ML-DFT-r2SCAN predicts that amorphous Si53Ti32As15 oxynitride with 38% N (remark: a learned potential made the glass) has an estimated gap with tail states of 1.93 eV.
ML-r2SCAN+rVV10 predicts that the WO2(111) (tugarinovite type)/Al3Sc(111) interface (remark: this method failed a lab check) has a work of separation of 1.91 J/m².
ML-DFT-r2SCAN gives ZrSn intermetallic (space group P4/mmm) a plasma energy in r2SCAN of 5.10 eV.
ML-r2SCAN+rVV10 with HSE06 band edges predicts that Fd-3m PrMg2(100) on P-4m2 AlInP2(001) [zincblende (100)] (remark: this method failed a lab check; 4f levels left out) has an electron barrier of 0.85 eV.